Estimated by a model fitted to DFT

When a C-on-S substitution paired with a Sc-on-Mo substitution in 2H-MoS2 is calculated with ML-predicted hybrid DFT (HSE06) (remark: shallow levels aren't counted), the acceptor ionization energy (-/0) is 0.17 eV.
We ran surrogate hybrid DFT (HSE06) on B on La's site next to a vacancy of La in hexagonal La2O3 (P-3m1) and found that its complex binding energy (Fermi level at the conduction band minimum, > 0 is attractive) is -0.44 eV.
We ran surrogate hybrid DFT (HSE06) on Ca on In's site next to Y on In's site in bixbyite In2O3 (Ia-3) and found that its complex binding energy ((Ca(In)–Y(In))^0 from Ca(In)^0 + Y(In)^0, > 0 is attractive) is 0.09 eV.
We ran ML-hybrid DFT (HSE06) on a B-on-La substitution paired with a Ge-on-La substitution in rhombohedral LaAlO3 (R-3c) and found that its complex binding energy ((B(La)–Ge(La))^3+ from B(La)^2+ + Ge(La)^+, > 0 is attractive) is 0.73 eV.
When a Li-on-Ga substitution paired with a Na-on-Ga substitution in wurtzite GaN is calculated with ML-hybrid DFT (HSE06), the complex binding energy ((Li(Ga)–Na(Ga))^- from Li(Ga)^- + Na(Ga)^0, > 0 is attractive) is 1.32 eV.
When a Se monovacancy paired with a Ni interstitial in zinc-blende ZnSe (F-43m) is calculated with surrogate hybrid DFT (HSE06), the complex binding energy ((V(Se)–Ni(i))^2- from V(Se)^2- + Ni(i)^0, > 0 is attractive) is 1.05 eV.
We ran surrogate hybrid DFT (HSE06) on a Fe-on-Al substitution paired with an Al monovacancy in w-AlN (remark: shallow levels aren't counted) and found that its (0/+) charge transition level above the VBM is 0.93 eV.
When Re on Si's site next to interstitial O in 4H-SiC (P63mc) is calculated with ML-estimated hybrid DFT (HSE06), the complex binding energy ((Re(Si)–O(i))^3+ from Re(Si)^3+ + O(i)^0, > 0 is attractive) is 0.57 eV.
We ran surrogate hybrid DFT (HSE06) on an Ag-on-Hf substitution paired with a La-on-Hf substitution in HfO2 (Pca21) (remark: shallow levels aren't counted) and found that its (-/0) charge transition level below the CBM is 5.16 eV.
When F migration by the vacancy mechanism in NiSi (Pnma) (orthorhombic, on Ni's site, paired with a vacancy of Ni) is calculated with ML-estimated DFT (r2SCAN), the migration barrier is 2.2 eV.
We ran estimated hybrid DFT (HSE06) on a Cu-on-Zr substitution paired with a F interstitial in baddeleyite (ZrO2) (remark: shallow levels aren't counted) and found that its (0/+) charge transition level above the VBM is 0.31 eV.
When a Ga-on-P substitution paired with a N-on-P substitution in zinc-blende InP is calculated with surrogate hybrid DFT (HSE06), the complex binding energy ((Ga(P)–N(P))^2- from Ga(P)^2- + N(P)^0, > 0 is attractive) is 0.19 eV.
We ran ML-predicted hybrid DFT (HSE06) on an Al-on-B substitution paired with a W-on-B substitution in h-BN and found that its complex binding energy ((Al(B)–W(B))^+ from Al(B)^0 + W(B)^+, > 0 is attractive) is 0.45 eV.
We ran surrogate hybrid DFT (HSE06) on an Al-on-Ge substitution paired with a Cu interstitial in quartz-type GeO2 and found that its complex binding energy ((Al(Ge)–Cu(i))^0 from Al(Ge)^- + Cu(i)^+, > 0 is attractive) is 1.16 eV.
We ran ML-DFT (r2SCAN) on Sb migration by the vacancy mechanism in Al2O3 (C2/m) (θ-phase, on Al's site, paired with a vacancy of Al, charge -1) and found that its migration barrier is 3.09 eV.
When a Zn-on-Ga substitution paired with a Cu interstitial in monoclinic Ga2O3 is calculated with ML-hybrid DFT (HSE06) (remark: shallow levels aren't counted), the (0/+) charge transition level above the VBM is 2.4 eV.
We ran surrogate hybrid DFT (HSE06) on a Be-on-Si substitution paired with a Zr-on-Si substitution in α-quartz SiO2 (P3221) (remark: shallow levels aren't counted) and found that its (0/+) charge transition level above the VBM is 0.07 eV.
We ran surrogate hybrid DFT (HSE06) on a vacancy paired with a Co interstitial in Si-I and found that its complex binding energy ((V(Si)–Co(i))^- from V(Si)^2- + Co(i)^+, > 0 is attractive) is 2.04 eV.
We ran ML-estimated hybrid DFT (HSE06) on a Hf-on-Si substitution paired with a Lu-on-Si substitution in β-Si3N4 and found that its complex binding energy (neutral defects, > 0 is attractive) is 0.22 eV.
When a Ti-on-Mg substitution paired with a Ti-on-Mg substitution in MgO (Fm-3m) is calculated with ML-predicted hybrid DFT (HSE06), the complex binding energy ((Ti(Mg)–Ti(Mg))^0 from Ti(Mg)^0 + Ti(Mg)^0, > 0 is attractive) is 0.35 eV.
When a W-on-Ti substitution paired with a C interstitial in anatase TiO2 is calculated with ML-hybrid DFT (HSE06), the complex binding energy (Fermi level at the conduction band minimum, > 0 is attractive) is 0.81 eV.
We ran ML-estimated hybrid DFT (HSE06) on interstitial Mn diffusion in ordered ferroelectric Hf0.5Zr0.5O2 (4+ charge state) and found that its migration barrier is 2.53 eV.
We ran ML-hybrid DFT (HSE06) on an indium–zinc divacancy in InGaZnO4 (P2/m) (ordered alloy structure) and found that its complex binding energy ((V(In)–V(Zn))^- from V(In)^0 + V(Zn)^-, > 0 is attractive) is 1.22 eV.
We ran ML-predicted hybrid DFT (HSE06) on a Cu-on-Zn substitution paired with a Sr-on-Zn substitution in zinc-blende ZnS and found that its complex binding energy (neutral defects, > 0 is attractive) is 0.21 eV.